Machine-learning estimates, not calculations

When Ca on Hf's site next to Re on Hf's site in monoclinic HfO2 (P21/c) is calculated with surrogate HSE06 (remark: shallow levels aren't counted), the ε(+3/+1) above the valence band maximum is 0.5 eV.

We ran ML-estimated HSE06 hybrid DFT on a chlorine-on-oxygen substitution next to vanadium at an interstitial site in α-Al2O3 (R-3c) (remark: shallow levels aren't counted) and found that its charge-state transition level (2+/+) referenced to the VBM is 5.66 eV.

When the O vacancy beside a Lu atom occupying a Zr site in baddeleyite (ZrO2) is calculated with ML-predicted HSE06 (remark: shallow levels aren't counted), the -1/-2 charge-state transition energy above the VBM is 5.21 eV.

We ran surrogate HSE06 on Ge on Hf's site next to interstitial O in HfZrO4 (Pc) (an ordered alloy) (remark: shallow levels aren't counted) and found that its ε(0/-2) − E_V is 2.32 eV.